Values estimated by a neural network for real and hypothetical materials (not calculations):

[ML-GGA-PBEsol] Sc3Cr3N (space group P-3m1): shear modulus = 61 GPa
[ML-r2SCAN+rVV10 with HSE06 band edges] P-4m2 AlGaAs2(112) [zincblende (110)]/Pbca hafnium oxide (010): valence offset (film less substrate) = 3.99 eV
[ML-r²SCAN] YCaO2 (space group R-3m), (0001) surface: surface energy = 1.03 J/m2
[ML-r²SCAN] amorphous SiO2/HfO2 with an oxide layer of 75% Yb and 25% Ge (remark: a learned potential made the glass; this method failed a lab check; the HfO2 is largely crystalline): threshold shift = -0.212 V
[ML-r2SCAN with HSE06 band edges] copper disulfide–AlGaN2(000-1) interface (remark: this method failed a lab check): electron barrier = 2.55 eV
[ML-r2SCAN+rVV10] K5Li5Au2C8N8 (space group R3m): mean electron effective mass = 0.60 m_e
[ML-r2SCAN+rVV10] Ba2GeS4 (space group Ama2): bulk modulus = 35.2 GPa
[ML-HSE06 with spin–orbit coupling] interface of In0.875Ga0.125As with gallium arsenide on GaSb(001) (remark: this method failed a lab check): electron barrier from the first layer into the second = 0.20 eV
[ML-r2SCAN with HSE06 band edges] MgCu2 on β-Ga2O3(100) (remark: this method failed a lab check): electron barrier = 0.21 eV
[ML-r²SCAN] Te-doped Cu at 400 K: free energy of segregation to grain boundaries = -0.97 eV
[ML-HSE] RuSbAs (space group P2_1/c), point defect Va_Ru (remark: further charges may be stable): transition level above valence band (0/-1) = 0.48 eV
[ML-r2SCAN+rVV10] (1 0 1) lithium tetraiodoaluminate surface (space group I-4): ionization energy = 6.69 eV
[ML-r2SCAN+rVV10] (1 1 4) InGa2P surface (space group I-42d): surface energy = 0.85 J/m2
[ML-r²SCAN] Ti0.52Hf0.18B0.16Si0.14O1.92 glass (remark: a learned potential made the glass): static dielectric constant = 16.1
[ML-r²SCAN] Sn12Ge11OsO48 (space group Cmmm): mean electron effective mass = 0.37 m_e
[ML-DD-RSH-CAM] LaPS (space group Pnma), point defect Br_S (remark: further charges may be stable): transition level above valence band (+1/0) = 0.76 eV